{"compound": "AlSbO4", "space_group": "C2/m", "system": "(20-1) surface", "method": "ML-r²SCAN+U", "ionization potential [eV]": 7.91}
{"compound": "(01-15)-oriented rhombohedral CaZr₂O₂N₂ surface", "space_group": "#166", "method": "ML-r2SCAN meta-GGA", "ionization potential [eV]": 4.44}
{"compound": "(100)-oriented orthorhombic YOH surface", "space_group": "#62", "method": "ML-r2SCAN meta-GGA", "ionization potential [eV]": 5.56}
{"compound": "Al27As26N", "space_group": "F-43m", "system": "(110) surface", "method": "ML-r2SCAN meta-GGA", "ionization potential [eV]": 5.59}
{"compound": "(10-14)-oriented rhombohedral ScNdB₂O₆ surface", "space_group": "#155", "method": "ML-r2SCAN meta-GGA", "remark": "4f levels left out", "ionization potential [eV]": 6.37}
{"compound": "(103)-oriented orthorhombic Ba(OH)Br surface", "space_group": "#62", "method": "ML-r²SCAN+U+rVV10", "ionization potential [eV]": 6.09}
{"compound": "(010)-oriented orthorhombic RbDyBeTe₃ surface", "space_group": "#63", "method": "ML-r2SCAN meta-GGA", "remark": "4f levels left out", "ionization potential [eV]": 2.96}
{"compound": "(110)-oriented monoclinic LiAsO₃ surface", "space_group": "#14", "method": "ML-r2SCAN meta-GGA", "ionization potential [eV]": 8.05}